Rough figures, taken from calculations and perturbed at random

| Crystal | Symmetry | Case | Method | Remark | ΔEm ([0 0 1] direction) [eV] |
|---|---|---|---|---|---|
| HfO2 | Pca21 | N migration by the interstitial mechanism, polar orthorhombic, charge -3 | approximate hybrid DFT (HSE06) | r2SCAN's barrier changed by -0.35 eV from the smaller supercell to the larger, so it may not be converged in the cell's size | 1.38 |